Estimates for ideal, clean interfaces

ML-estimated r2SCAN+rVV10 run on Fd-3m HfMo2(100) on Fm-3m HoS(100) finished: work of separation = 2.53 J/m²
ML-estimated r2SCAN+rVV10 run on SrPd2(111) [Fd-3m]/Pb(110) [Fm-3m] finished: work of separation = 1.9 J/m²
ML-estimated r2SCAN+rVV10 run on Ni2Si(001) [Pnma]/BaNiO3(10-10) [P63/mmc] (remark: this method failed a lab check: work of separation) finished: work of separation = 1.38 J/m²
ML-estimated r2SCAN+rVV10 run on MoP(0001) [P-6m2]/GaS(0001) [P63/mmc] (remark: this method failed a lab check: work of separation) finished: work of separation = 1.3 J/m²
ML-estimated r2SCAN+rVV10 run on Nb3Si2(100) [P4/mbm]/HoMg(100) [Pm-3m] finished: work of separation = 3.14 J/m²
ML-estimated r2SCAN+rVV10 run on AuZn(110) [Pm-3m]/TaNi3(010) [Pmmn] finished: work of separation = 3.58 J/m²
ML-estimated r2SCAN+rVV10 run on VB2(10-12) [P6/mmm]/ScNiBi(110) [F-43m] (remark: this method failed a lab check: work of separation) finished: work of separation = 3.15 J/m²
ML-estimated r2SCAN+rVV10 run on Ni2In3(0001) [P-3m1]/Si(111) [Fd-3m] (remark: this method failed a lab check: work of separation) finished: work of separation = 2.32 J/m²
ML-estimated r2SCAN+rVV10 run on Li2S(111) [Fm-3m]/La2O3(01-11) [P-3m1] finished: work of separation = 0.93 J/m²
ML-estimated r2SCAN+rVV10 run on Fd-3m Si(110) on F-43m GaSb(110) finished: work of separation = 1.58 J/m²
ML-estimated r2SCAN+rVV10 run on ZrSi2(021) [Cmcm]/FeNi(100) [P4/mmm] finished: work of separation = 3.87 J/m²
ML-estimated r2SCAN+rVV10 run on La(111)–orthorhombic perovskite-type LaGaO3(010) interface (remark: this method failed a lab check: a work of adhesion's change between two substrates) finished: work of separation = 3.44 J/m²
ML-estimated r2SCAN+rVV10 run on Na2O(111) [Fm-3m]/Er2O2Se(0001) [P-3m1] finished: work of separation = 0.91 J/m²
ML-estimated r2SCAN+rVV10 run on TaRu(110) [P4/mmm]/Tc(10-10) [P63/mmc] finished: work of separation = 5.21 J/m²
ML-estimated r2SCAN+rVV10 run on Fm-3m Ag(100) on P-3m1 CaZn2As2(0001) (remark: this method failed a lab check: work of separation) finished: work of separation = 1.29 J/m²
ML-estimated r2SCAN+rVV10 run on Pm-3m VIr3(100) on Pm-3m LaMg(100) finished: work of separation = 4.25 J/m²
ML-estimated r2SCAN+rVV10 run on YMg(100) [Pm-3m]/Zr5Si3(10-10) [P63/mcm] finished: work of separation = 2.62 J/m²
ML-estimated r2SCAN+rVV10 run on Fd-3m LaPt2(111) on R-3m Ca2Pt3O8(0001) (remark: this method failed a lab check: work of separation) finished: work of separation = 2.52 J/m²
ML-estimated r2SCAN+rVV10 run on Cd(0001)–zircon-type YVO4(110) interface (remark: this method failed a lab check: a work of adhesion's change between two substrates) finished: work of separation = 0.47 J/m²
ML-estimated r2SCAN+rVV10 run on NdPdBi(110) [F-43m]/SrIn2O4(001) [Pnma] finished: work of separation = 1.62 J/m²
ML-estimated r2SCAN+rVV10 run on CuPd(110) on Ti-ended Ti2AlC(0001) (211 MAX structure) (remark: this method has passed no lab check, and failed one on pairs that react) finished: work of separation = 4.83 J/m²
ML-estimated r2SCAN+rVV10 run on NbP(101) [I41md]/WSe2(0001) [P63/mmc] (remark: this method failed a lab check: work of separation) finished: work of separation = 0.46 J/m²
ML-estimated r2SCAN+rVV10 run on P63/mmc Co(0001) on Pa-3 RuTe2(111) (remark: this method failed a lab check: work of separation) finished: work of separation = 2.05 J/m²
ML-estimated r2SCAN+rVV10 run on PdAs2(110) [Pa-3]/Mo3B2(201) [P4/mbm] finished: work of separation = 2.97 J/m²
ML-estimated r2SCAN+rVV10 run on PdGe(011) [Pnma]/Ir3Si(001) [I4/mcm] finished: work of separation = 3.3 J/m²
ML-estimated r2SCAN+rVV10 run on CuAu(001) [P4/mmm]/Ge2Sb2Te5(0001) [P-3m1] (remark: this method failed a lab check: work of separation) finished: work of separation = 1.39 J/m²
ML-estimated r2SCAN+rVV10 run on P63/mmc Sr(10-10) on Fm-3m SrF2(111) (remark: this method failed a lab check: work of separation) finished: work of separation = 0.5 J/m²
ML-estimated r2SCAN+rVV10 run on Si(111) [Fd-3m]/AlAs(111)A [F-43m] finished: work of separation = 1.7 J/m²
ML-estimated r2SCAN+rVV10 run on Li2PdO2(001) [Immm]/Th3N4(0001) [R-3m] finished: work of separation = 1.25 J/m²
ML-estimated r2SCAN+rVV10 run on HfGe2(001) [Cmcm]/YSi2(11-20) [P6/mmm] finished: work of separation = 1.6 J/m²
ML-estimated r2SCAN+rVV10 run on Ho(0001) [P63/mmc]/MgI2(0001) [P-3m1] (remark: this method failed a lab check: work of separation) finished: work of separation = 0.4 J/m²
ML-estimated r2SCAN+rVV10 run on MoO2(010) [P21/c]/Cr(111) [Im-3m] finished: work of separation = 2.85 J/m²